## ZnGa2P2S (space group Pmn21), (010) surface
ML-DFT (r2SCAN) results
ionization energy: 5.42 eV

## FrCr2(NO2)F14 (space group P-1), (01-2) surface
ML-r2SCAN+rVV10 results
ionization energy: 9.26 eV